Crystal  Functional  Remark  Valence band offset of LaAlO3 with respect to KNbO3 [eV]
LaAlO3/KNbO3 heterostructure, pseudomorphic on LaAlO3(001)  an ML model of a dielectric-dependent hybrid+SOC  this method failed a lab check  -0.1